All results below come from a machine-learned surrogate that estimates what the named method would give; none is a calculation or measurement. Some random noise has been added.

In the estimated r2SCAN description of Sb(0001) on LaPO4(010) with 7.0 sulfur atoms per square nanometre trapped beneath the film (remark: not checked against measurements), the interfacial work of separation is 0.0 J m-2.
According to estimated r2SCAN, the segregation energy (best interface site versus semiconductor bulk, negative values favour pile-up) for one beryllium atom in place of a host Si atom sitting between the TiAl film and the Si(111) surface (remark: an idealized interface) equals about -1.81 eV.
For Pd(001) bonded to polar orthorhombic hafnia-structured ZrO2(110) with nitrogen at a coverage of 1/4 ML in between (remark: not checked against measurements), the interfacial work of separation (both surfaces relaxed, impurity retained by the one that binds it more strongly) at the estimated r2SCAN level of theory is 0.8 J m-2.
For the segregation energy per atom (most stable interface position minus a position inside the semiconductor) for substitutional silicon where Mo meets Ge(110) (remark: an idealized interface), the estimated r2SCAN value is -0.3 eV.
For Au(001) in contact with Ta2B(101) across an interface containing 1/4 ML of aluminum (remark: this method has passed no lab check, and failed one on pairs that react), the estimated r2SCAN+rVV10 work of adhesion (energy per area to part the interface into relaxed surfaces, leaving the impurity where the energy is lower) is about 3.3 J m-2.
Going by estimated r2SCAN+rVV10, the separation energy per unit area (after relaxation, impurity kept on the side that minimizes the energy) for VN(001) coated with Pt(111), with 9.8e14 atoms/cm² of oxygen at the boundary (remark: this method has passed no lab check, and failed one on pairs that react) should be 0.5 J m-2.
Q: What is the estimated HSE06 interstitial-to-cluster binding energy for diamond-cubic Ge (#227) containing the Zr_i defect attached to a monovacancy with four Se substituted in its first shell (remark: all defects neutral)? A: about 2.8 eV.
